Estimates, from a fitted model

Columns: ML-estimated bulk modulus B [GPa]; ML-estimated Debye temperature Θ_D [K]; ML-estimated thermal conductivity [W/(m K)]; ML-estimated Young modulus [GPa]
AlOBr (aluminum oxybromide) 36.7, 321, 5.6, 66
Dy2Cd17 60, 218, 32.6, 79
LaVRh4Se10 88, 261, 1.29, 100
CeGeO4 (I41/amd) 165, 427, 8.1, 161
CsB6 126, 712, 31.0, 257
MnCoB 203, 605, 19.4, 297
CsPd2O3 37.4, 201, 4.02, 42.6
Fe2.925Ca0.081Mg0.069Al1.71Ga0.19Si3O12 179, 704, 4.04, 233